A fitted model's guesses for known or invented materials (not first-principles results)

tetragonal Ca2HfMo2OsO8 (P4/mmm, No. 123) by ML-r2SCAN → atomisation energy per atom including spin-orbit effects 6.22 eV/atom
Li2NiIn (F-43m) by ML-r2SCAN → atomisation energy per atom including spin-orbit effects 2.69 eV/atom
cubic BaRh2Te4 (Fd-3m, No. 227) by ML-r2SCAN → atomisation energy per atom including spin-orbit effects 3.72 eV/atom
KTlAu2S2 (P-3m1) by ML-r2SCAN+rVV10 → atomisation energy per atom including spin-orbit effects 3.22 eV/atom
orthorhombic BaAlAs2 (Cmcm, No. 63) by ML-r2SCAN → atomisation energy per atom including spin-orbit effects 3.79 eV/atom
tetragonal Na2LiTaS4 (P-42m, No. 111) by ML-r2SCAN+rVV10 → atomisation energy per atom including spin-orbit effects 4.27 eV/atom
Mg3Pd2Pt (P4/mmm) by ML-r2SCAN → atomisation energy per atom including spin-orbit effects 3.85 eV/atom
monoclinic LiNpF4 (C2/c, No. 15) by ML-r2SCAN → atomisation energy per atom including spin-orbit effects 5.28 eV/atom
cubic PtVRuCu (F-43m, No. 216) by ML-r2SCAN → atomisation energy per atom including spin-orbit effects 5.21 eV/atom
YbNpBiP2Pt2O12 (Cmm2) by ML-r2SCAN → atomisation energy per atom including spin-orbit effects 5.34 eV/atom
LaIr4Zn6 (P-6m2) by ML-r2SCAN → atomisation energy per atom including spin-orbit effects 3.78 eV/atom
tetragonal AlZn8Cr3Ga15 (I4/mmm, No. 139) by ML-r2SCAN → atomisation energy per atom including spin-orbit effects 2.50 eV/atom
Ta2Ti3Cr4 (P-3m1) by ML-r2SCAN → atomisation energy per atom including spin-orbit effects 4.70 eV/atom
hexagonal ErPdSn (P-62m, No. 189) by ML-r2SCAN → atomisation energy per atom including spin-orbit effects 4.71 eV/atom
Hf4IrFe (P4/mmm) by ML-r2SCAN → atomisation energy per atom including spin-orbit effects 6.23 eV/atom
monoclinic Cs2ThPuS4 (P2/m, No. 10) by ML-r2SCAN+rVV10 → atomisation energy per atom including spin-orbit effects 4.84 eV/atom
monoclinic C4H14Br4N2Sn (P2_1/c, No. 14) by ML-r2SCAN+rVV10 → atomisation energy per atom including spin-orbit effects 3.65 eV/atom
tetragonal Ti4VAu3 (P4/mmm, No. 123) by ML-r2SCAN → atomisation energy per atom including spin-orbit effects 4.62 eV/atom
Cu5Te2Pd5Se4S2 (C2/m) by ML-r2SCAN → atomisation energy per atom including spin-orbit effects 3.57 eV/atom
CsTlGa2Br8 (R-3) by ML-r2SCAN+rVV10 → atomisation energy per atom including spin-orbit effects 2.77 eV/atom
orthorhombic BaLaLiTeSe2 (Cmcm, No. 63) by ML-r2SCAN+rVV10 → atomisation energy per atom including spin-orbit effects 4.61 eV/atom
barite-type BaSeO4 by ML-r2SCAN → atomisation energy per atom including spin-orbit effects 4.46 eV/atom
orthorhombic Mg5ZnAl2 (Cmcm, No. 63) by ML-r2SCAN → atomisation energy per atom including spin-orbit effects 2.14 eV/atom
La2Ni9P8SeI2 (P-62m) by ML-r2SCAN → atomisation energy per atom including spin-orbit effects 4.39 eV/atom
orthorhombic AgLaPt2O6 (Cmmm, No. 65) by ML-r2SCAN → atomisation energy per atom including spin-orbit effects 4.75 eV/atom
monoclinic Ba2ZrOsO6 (C2/m, No. 12) by ML-r2SCAN → atomisation energy per atom including spin-orbit effects 6.22 eV/atom
orthorhombic Ba2Au3Pb (Pmm2, No. 25) by ML-r2SCAN → atomisation energy per atom including spin-orbit effects 3.55 eV/atom
monoclinic Sr2Ti3Rh2 (C2/m, No. 12) by ML-r2SCAN → atomisation energy per atom including spin-orbit effects 4.36 eV/atom
orthorhombic Ti2Zn3Pt3 (Pmmm, No. 47) by ML-r2SCAN → atomisation energy per atom including spin-orbit effects 4.35 eV/atom
orthorhombic SrBeZr2N4 (Cmcm, No. 63) by ML-r2SCAN → atomisation energy per atom including spin-orbit effects 6.10 eV/atom
trigonal Rh2Cu (P-3m1, No. 164) by ML-r2SCAN → atomisation energy per atom including spin-orbit effects 4.78 eV/atom
Rb2WSe4 (Pnma) by ML-r2SCAN+rVV10 → atomisation energy per atom including spin-orbit effects 3.85 eV/atom